Surrogate-model predictions

Crystal & Functional & Remark & Work of separation [J/m²] \\
\hline
film of Ag$_2$BaGeS$_4$(001) on Ba$_2$ZrS$_4$(001) & surrogate r²SCAN+rVV10 & - & 0.6 \\
Fm-3m Cu(100) on F-43m BeS(100) & surrogate r²SCAN+rVV10 & this method failed a lab check: work of separation & 1.42 \\